Estimates for ideal, clean interfaces

According to ML-predicted r2SCAN+rVV10, cubic GaSb (110) on top of rhombohedral RbTbSe₂ (10-14) has a work per unit area to separate the interface into two free surfaces of 0.4 J/m2.
According to ML-predicted r2SCAN+rVV10, P4/mbm Mo3B2(100) on I4/mmm TiH2(112) has a work per unit area to separate the interface into two free surfaces of 3.8 J/m2.
According to ML-predicted r2SCAN+rVV10, monoclinic Y₂Si₂O₇ (110) on top of rhombohedral MgAl₂Se₄ (0001) has a work per unit area to separate the interface into two free surfaces of 0.3 J/m2.
At the ML-predicted r2SCAN+rVV10 level, cubic Na (110) on top of cubic CrN (100) (remark: this method failed a lab check: work of separation) shows a work per unit area to separate the interface into two free surfaces of 0.9 J/m2.